ML-r2SCAN gives Ca8MgFe3Ir2 (P-3m1) a room-temperature resistivity of 54 uOhm cm.
ML-PBEsol gives N12Sc6Ta3Ti2 (Pm-3m) a room-temperature resistivity of 21 uOhm cm.
ML-r2SCAN predicts that NbNiAs (Pnma) has a room-temperature resistivity of 35 uOhm cm.
ML-PBEsol + SOC predicts that BaRhGe3 (I4mm) has a room-temperature resistivity of 28 uOhm cm.
ML-r2SCAN predicts that C5Hf3Ni4 (R-3m) has a room-temperature resistivity of 47 uOhm cm.
ML-r2SCAN predicts that GeH2ScSiTb (Amm2) has a room-temperature resistivity of 26 uOhm cm.
ML-r2SCAN predicts that CuPtZr (Cmcm) has a room-temperature resistivity of 16 uOhm cm.
ML-PBEsol + SOC predicts that Ru2SbZr (I4/mmm) has a room-temperature resistivity of 29 uOhm cm.